# Machine-learning estimates for known or invented materials

crystal & space group & system & method & remark & result \\
\hline
orthorhombic Nb$_4$ZnMg$_9$ & Cmmm & - & ML-DFT-PBEsol & - & shear modulus 34 GPa \\
triclinic Li$_4$BeSiO$_2$N$_2$ & P$\bar{1}$ & - & ML-r2SCANh & - & electronic permittivity 3.2 \\
trigonal BaCaSiO$_4$ & P3 & - & ML-hybrid DFT (HSE06) & - & estimated band gap 6.1 eV \\
monoclinic BaSrCu$_2$S$_3$ & C2/m & - & ML-DFT (r2SCAN) & without LO-TO splitting & highest zone-center phonon frequency 296 cm⁻¹ \\
orthorhombic Zr$_6$Zn$_5$Al & Immm & neutral Zn vacancy, μ_Zn at the Zn-rich limit & ML-DFT (r2SCAN) & - & formation energy 1.8 eV \\
PbSnO$_3$/KSb$_{0.75}$Nb$_{0.25}$O$_3$ interface on a (001) SrTiO$_3$ substrate & - & - & an ML model of a dielectric-dependent hybrid + SOC & this method failed a lab check & hole barrier from the first layer into the second 1.1 eV \\
1L-arsenene/PdBi$_2$ & - & - & ML-r2SCAN+rVV10 with HSE06 band edges & this method failed a lab check & electron barrier 0.5 eV \\
C10H7F2MnO2 & P-1 & - & ML-r2SCAN+rVV10 & - & formation energy -0.4 eV per atom \\
As$_{17}$Ge$_6$Se$_{63}$Te$_{14}$ glass & - & - & ML-r2SCAN+rVV10 & a learned potential made the glass & Young's modulus 15 GPa \\
orthorhombic SiB$_2$W$_4$C$_4$ & Cmmm & - & ML-DFT (r2SCAN) & - & bulk modulus 330 GPa \\
Ag host with Zn solute at T = 800 K & - & - & ML-DFT (r2SCAN) & - & free energy of segregation to grain boundaries -0.1 eV \\
amorphous Si68La32 oxynitride with 14% N & - & - & ML-DFT (r2SCAN) & a learned potential made the glass & estimated gap with tail states 3.7 eV \\
tetragonal MnFe$_4$Ge$_6$ & I$\bar{4}$2m & - & ML-DFT-PBEsol & - & resistivity at 300 K 144 μΩ cm \\
amorphous Hf0.7Ba0.3O1.03N0.44 on monolayer MoSe2 & - & - & ML-r2SCAN with hybrid band edges & a learned potential made the glass; this method failed a lab check & electron barrier 2.5 eV \\
Ga$_{0.5}$In$_{0.5}$As/MgSe$_{0.625}$S$_{0.375}$ interface on a (110) InP substrate & - & - & ML-HSE06 + SOC & this method failed a lab check & hole barrier from the first layer into the second 2.0 eV \\
monoclinic C$_{12}$H$_{14}$O$_2$S & C2/c & H-on-C antisite defect & ML-hybrid DFT (HSE06) & further charges may be stable & transition level above valence band (0/-1) 2.8 eV \\
bcc W & - & dilute S solute & ML-DFT (r2SCAN) & - & heat of solution from its element 2.8 eV \\
WN contact on CdS(10$\bar{1}$0) & - & - & ML-r2SCAN with HSE06 band edges & this method failed a lab check & electron barrier 0.2 eV \\
monoclinic La(SO$_4$)Cl & P2$_1$/c & - & ML-DFT (r2SCAN) & - & bulk modulus 62 GPa \\
tetragonal Sc$_2$Ga$_2$Cu$_2$Ru & I4/mmm & (105) face & ML-DFT (r2SCAN) & - & work function 3.9 eV \\
triclinic MgSi$_2$O$_5$ & P$\bar{1}$ & $\mathrm{V_{Mg}}$ migration, ion charge: 2, path: the easiest & ML-r2SCAN on a learned potential's paths & - & migration barrier 2.4 eV \\
81MgO–19TiO$_2$ glass (mol%) & - & - & ML-r2SCAN with HSE06's shift & a learned potential made the glass; this method failed a lab check & estimated Tauc gap 4.5 eV \\
bcc Ta(111) grown on trigonal GeO$_2$(10$\bar{1}$1), lattice match 4 & - & - & ML-r2SCAN+rVV10 & this method failed a lab check & work of separation 3.6 J/m² \\
monoclinic Mg$_{16}$Be$_3$CdS$_{20}$ & C2/c & H at an interstitial site, optimal growth conditions for forming the defect & ML-r2SCAN with HSE06 band edges & further charges may be stable & formation energy with Fermi level in mid gap 1.8 eV \\
hexagonal HoBaRu$_4$ & P6$_3$mc & - & ML-DFT (r2SCAN) & - & formation energy 0.0 eV per atom \\
amorphous Ge24Si5Te60Se11 & - & - & ML-r2SCAN+rVV10 & a learned potential made the glass & Young's modulus 19 GPa \\
trigonal Ba$_2$SrMgSi$_2$O$_8$ & P$\bar{3}$m1 & - & ML-SCAN & - & formation energy -3.3 eV per atom \\
CoPt on an a-HfO$_2$ substrate, with 2 interfacial O atoms per nm² & - & - & ML-DFT (r2SCAN) & a learned potential made the glass; this method failed a lab check & effective work function 5.2 eV \\
39.7La$_2$O$_3$–32.8Bi$_2$O$_3$–27.6SiO$_2$ glass (mol%) & - & - & ML-r2SCAN+rVV10 & a learned potential made the glass & density 6.7 g/cm³ \\
cubic Cs$_2$AgTmCl$_6$ & Fm$\bar{3}$m & - & ML-r2SCAN+rVV10 & - & mean electron effective mass 0.5 electron masses \\
monoclinic Cs$_3$La$_2$AcSe$_6$ & C2/m & La vacancy, optimal growth conditions for forming the defect & ML-r2SCAN with HSE06 band edges & further charges may be stable & formation energy with Fermi level in mid gap 2.1 eV \\
cubic SrMg(110) grown on L21 Co$_2$FeAl(100) & - & - & ML-r2SCAN+rVV10 & this method failed a lab check & work of separation 2.3 J/m² \\